Predictions of a model fitted to DFT for real and hypothetical materials (not simulated directly)

Formula & Symmetry & Theory & Predicted E$_g$ [eV] \\
\hline
La3TiNb3Ga3P3Rh6 & P-62m & ML-r2SCAN meta-GGA & 0.00 \\